Estimated by a model fitted to DFT

- P213 RhSi(111) on Fm-3m CeO2(111): estimated r²SCAN+rVV10 (remark: this method failed a lab check: work of separation) work of separation 1.9 J/m²
- P-3m1 BaMg2Sb2(0001) with a Pnma SnSe(100) overlayer: estimated r²SCAN+rVV10 work of separation 0.57 J/m²